Estimates, from a fitted model

compound | ML-estimated band gap [eV]
Cs₂AgBiBr₂.₀₃I₃.₉₇, 2.0
LiPSe₂ [C2/c], 1.5
Rb4Hf3Se14, 1.9
Zn₀.₇Mg₁.₃GeSe₄, 2.2
AgGaSnO₄, 2.6
Cd₀.₇Zn₀.₃Se, 1.9
Zn0.95Hg0.05Se, 2.3
Mg₀.₈₃Co₀.₁₇O, 3.8